# Properties predicted by machine learning for possibly hypothetical materials (not calculations)

| crystal | symmetry | system | theory | remark | result |
|---|---|---|---|---|---|
| cubic magnesium indium oxide | Fd-3m, no. 227 | interstitial H atom (H(i)) | an ML model of the study of a defect (r²SCAN, against HSE06's band edges) | further charges may be stable | defect formation enthalpy at mid-gap EF under the growth conditions most favourable to the defect 0.2 eV |
| orthorhombic AlGaInSb3 | Imm2, no. 44 | Cu incorporated on the Ga sublattice (Cu(Ga)), in the growth that favours it most | ML-r²SCAN+rVV10 with HSE06 band edges | further charges may be stable | defect formation energy E^f for a mid-gap Fermi level 0.8 eV |
| monoclinic S3SnTe | P21/c, no. 14 | vacant Sn site (Va(Sn)), in the growth that favours it most | ML-r²SCAN+rVV10 with HSE06 band edges | further charges may be stable | defect formation energy E^f for a mid-gap Fermi level 0.3 eV |
| rhombohedral AlMg2S8Sc3 | R-3m, no. 166 | Sc-on-Al antisite defect (Sc(Al)), in the growth that favours it most | ML-r²SCAN+rVV10 with HSE06 band edges | further charges may be stable | defect formation energy E^f for a mid-gap Fermi level -0.1 eV |
| orthorhombic AuK2P | Cmcm, no. 63 | Sr incorporated on the K sublattice (Sr(K)), in the growth that favours it most | ML-r²SCAN+rVV10 with HSE06 band edges | further charges may be stable | defect formation energy E^f for a mid-gap Fermi level 0.2 eV |
| KCuS | Pnma | Zn on Cu's site, in the growth that favours it most | ML-r²SCAN+rVV10 with HSE06 band edges | further charges may be stable | defect formation energy E^f for a mid-gap Fermi level 1.8 eV |
| Cu2GeTeS2 | Imm2 | Mg on Cu's site | an ML model of the study of a defect (r²SCAN, against HSE06's band edges) | further charges may be stable | defect formation enthalpy at mid-gap EF under the growth conditions most favourable to the defect 0.8 eV |
| trigonal BaCdTe2 | P3m1, no. 156 | Cd-on-Ba antisite defect (Cd(Ba)), in the growth that favours it most | ML-r²SCAN+rVV10 with HSE06 band edges | further charges may be stable | defect formation energy E^f for a mid-gap Fermi level 0.6 eV |
| Ga2SiSe | I-42d | N on Se's site, in the growth that favours it most | ML-r²SCAN with HSE06 band edges | further charges may be stable | defect formation energy E^f for a mid-gap Fermi level 2.2 eV |
| tetragonal As2MgZn2 | P42mc, no. 105 | vacant As site (Va(As)), in the growth that favours it most | ML-r²SCAN+rVV10 with HSE06 band edges | further charges may be stable | defect formation energy E^f for a mid-gap Fermi level 1.9 eV |
| cubic platinum diphosphide | Pa-3, no. 205 | Si incorporated on the P sublattice (Si(P)), in the growth that favours it most | ML-r²SCAN with HSE06 band edges | further charges may be stable | defect formation energy E^f for a mid-gap Fermi level 0.0 eV |
| SrB2O4 | Pbcn | Cl on O's site, in the growth that favours it most | ML-r²SCAN with HSE06 band edges | further charges may be stable | defect formation energy E^f for a mid-gap Fermi level 2.2 eV |
| triclinic C22H18N2O4 | P-1, no. 2 | O self-interstitial (O(i)), in the growth that favours it most | ML-r²SCAN with HSE06 band edges | further charges may be stable | defect formation energy E^f for a mid-gap Fermi level 1.6 eV |
| Al2O3 | C2/m | Be on Al's site, in the growth that favours it most | ML-r²SCAN with HSE06 band edges | further charges may be stable | defect formation energy E^f for a mid-gap Fermi level 0.4 eV |
| monoclinic Ga3LaN8Sc4 | Cm, no. 8 | vacant Sc site (Va(Sc)) | an ML model of the study of a defect (r²SCAN, against HSE06's band edges) | further charges may be stable | defect formation enthalpy at mid-gap EF under the growth conditions most favourable to the defect 4.2 eV |
| orthorhombic Cu2O3Zn | Cmc21, no. 36 | interstitial H atom (H(i)) | an ML model of the study of a defect (r²SCAN, against HSE06's band edges) | further charges may be stable | defect formation enthalpy at mid-gap EF under the growth conditions most favourable to the defect 0.8 eV |
| Mg3HgSe4 | Pmn21 | Al on Mg's site, in the growth that favours it most | ML-r²SCAN with HSE06 band edges | further charges may be stable | defect formation energy E^f for a mid-gap Fermi level -0.2 eV |
| orthorhombic Cd2HgS2Se | Cmc21, no. 36 | Br incorporated on the Se sublattice (Br(Se)), in the growth that favours it most | ML-r²SCAN+rVV10 with HSE06 band edges | further charges may be stable | defect formation energy E^f for a mid-gap Fermi level -0.1 eV |
| tetragonal BaCu2O2 | I41/amd, no. 141 | K incorporated on the Ba sublattice (K(Ba)), in the growth that favours it most | ML-r²SCAN with HSE06 band edges | further charges may be stable | defect formation energy E^f for a mid-gap Fermi level -0.5 eV |
| monoclinic Ga2P4Sr3 | P21/c, no. 14 | Sn incorporated on the P sublattice (Sn(P)), in the growth that favours it most | ML-r²SCAN with HSE06 band edges | further charges may be stable | defect formation energy E^f for a mid-gap Fermi level 1.1 eV |
| monoclinic caesium lithium tungstate | Cc, no. 9 | vacant Cs site (Va(Cs)), in the growth that favours it most | ML-r²SCAN with HSE06 band edges | further charges may be stable | defect formation energy E^f for a mid-gap Fermi level 0.5 eV |
| tetragonal titania | I41/amd, no. 141 | interstitial H atom (H(i)), in the growth that favours it most | ML-r²SCAN with HSE06 band edges | further charges may be stable | defect formation energy E^f for a mid-gap Fermi level -0.5 eV |
| monoclinic bismuth selenite | P21/c, no. 14 | Bi self-interstitial (Bi(i)), in the growth that favours it most | ML-r²SCAN with HSE06 band edges | further charges may be stable | defect formation energy E^f for a mid-gap Fermi level 3.2 eV |
| monoclinic CuNbO3 | C2/m, no. 12 | F incorporated on the O sublattice (F(O)), in the growth that favours it most | ML-r²SCAN with HSE06 band edges | further charges may be stable | defect formation energy E^f for a mid-gap Fermi level 0.7 eV |
| monoclinic O8Sr2Zr3 | C2/m, no. 12 | F incorporated on the O sublattice (F(O)), in the growth that favours it most | ML-r²SCAN with HSE06 band edges | further charges may be stable | defect formation energy E^f for a mid-gap Fermi level -1.3 eV |
| orthorhombic N3Sr2V | Cmce, no. 64 | interstitial H atom (H(i)), in the growth that favours it most | ML-r²SCAN with HSE06 band edges | further charges may be stable | defect formation energy E^f for a mid-gap Fermi level 0.5 eV |
| orthorhombic Al5As2PSe3 | Pmm2, no. 25 | Al-on-As antisite defect (Al(As)), in the growth that favours it most | ML-r²SCAN with HSE06 band edges | further charges may be stable | defect formation energy E^f for a mid-gap Fermi level 2.7 eV |
| tetragonal CuNbPtS4 | I-4, no. 82 | Co incorporated on the Nb sublattice (Co(Nb)), in the growth that favours it most | ML-r²SCAN with HSE06 band edges | further charges may be stable | defect formation energy E^f for a mid-gap Fermi level 1.4 eV |
| Ga4As3P | P-43m | As on P's site, in the growth that favours it most | ML-r²SCAN with HSE06 band edges | further charges may be stable | defect formation energy E^f for a mid-gap Fermi level -0.1 eV |
| orthorhombic BS3Tb | Pnma, no. 62 | vacant B site (Va(B)), in the growth that favours it most | ML-r²SCAN with HSE06 band edges | further charges may be stable | defect formation energy E^f for a mid-gap Fermi level 1.4 eV |
| CaC2O4 | P21/c | F on O's site, in the growth that favours it most | ML-r²SCAN with HSE06 band edges | further charges may be stable | defect formation energy E^f for a mid-gap Fermi level 2.0 eV |
| rhombohedral AsKLiNa | R3m, no. 160 | As self-interstitial (As(i)), in the growth that favours it most | ML-r²SCAN with HSE06 band edges | further charges may be stable | defect formation energy E^f for a mid-gap Fermi level 1.4 eV |